Estimates for ideal, clean interfaces

YTaO$_{4}$ (11$\bar{1}$) covered by Li (100)
functional: ML-r2SCAN+rVV10
remark: this method failed a lab check: work of separation
work of separation: 1 J/m²

Bi (0001)/SrO (001) interface
functional: ML-r2SCAN+rVV10
remark: this method failed a lab check: a work of adhesion's change between two substrates
work of separation: 0.4 J/m²

AgBr (110) covered by SrF$_{2}$ (110)
functional: ML-r2SCAN+rVV10
work of separation: 0.5 J/m²

AlInP$_{2}$ (001) [zincblende (100)] covered by Au (100)
functional: ML-r2SCAN+rVV10
remark: this method failed a lab check: work of separation
work of separation: 1.5 J/m²